Surrogate-model predictions

{"formula": "Im-3m Na(110) on P21/c Pb2O3(10-1)", "xc": "estimated r2SCAN+rVV10", "remark": "this method failed a lab check: work of separation", "ideal work of separation (W_sep) [J/m2]": 2.13}
{"formula": "fcc Rh(100) on cubic ZrRh3(111)", "xc": "estimated r2SCAN+rVV10", "ideal work of separation (W_sep) [J/m2]": 4.86}
{"formula": "fcc Cu(110) on delafossite PtCoO2(0001)", "xc": "estimated r2SCAN+rVV10", "ideal work of separation (W_sep) [J/m2]": 4.86}
{"formula": "Fm-3m Rb2Se(110) on Pnma YScO3(100)", "xc": "estimated r2SCAN+rVV10", "ideal work of separation (W_sep) [J/m2]": 0.98}
{"formula": "tetragonal HgCdTe2(112) [zincblende (110)] on cubic HfPdSn(100)", "xc": "estimated r2SCAN+rVV10", "ideal work of separation (W_sep) [J/m2]": 1.42}
{"formula": "K(110)/LiYF4(101) (scheelite type) stack", "xc": "estimated r2SCAN+rVV10", "remark": "this method failed a lab check: a work of adhesion's change between two substrates", "separation work [J/m2]": 0.42}
{"formula": "orthorhombic V3B4(110) on hexagonal Tm(10-11)", "xc": "estimated r2SCAN+rVV10", "ideal work of separation (W_sep) [J/m2]": 3.75}
{"formula": "perovskite KTaO3(110) on rhombohedral CdCN2(11-20)", "xc": "estimated r2SCAN+rVV10", "ideal work of separation (W_sep) [J/m2]": 1}